At the ML-r2SCAN meta-GGA level, the Ta2AlC/GaSb(110) contact shows an interface energy of 0.91 J/m^2.

At the ML-r2SCAN meta-GGA level, amorphous 72.6SiO2·19La2O3·8.3MgO (remark: a learned potential made the glass) shows a zero-frequency dielectric constant of 10.4.

According to ML-r2SCAN meta-GGA, TiVO4(NO3) (P63/m) (remark: without LO-TO splitting) has a highest optical phonon frequency at Γ of 1535 cm⁻¹.

At the ML-HSE06 with spin-orbit coupling level, GaCuPtIr (F-43m) shows a predicted band gap of 0.00 eV.

According to an ML model of a dielectric-dependent hybrid + spin-orbit coupling, the SrHf0.75Ti0.25O3/LaScO3 interface on a (001) Ba0.5Sr0.5ZrO3 substrate (remark: this method failed a lab check) has a ΔE_v (first layer relative to the second layer) of -0.16 eV.

According to ML-r2SCAN+U, the (1 1 0) MnSO4 surface (P2/c) (from the bulk band edges) has an ionization potential (IP) of 7.40 eV.

According to ML-r2SCAN meta-GGA, the (1 0 0) Ga2Mo3N surface (P4132) has a specific surface energy of 1.78 J/m^2.

At the ML-r2SCAN meta-GGA level, the (210) surface of ScW2Sn2 (P4/mbm) shows an electron work function of 4.19 eV.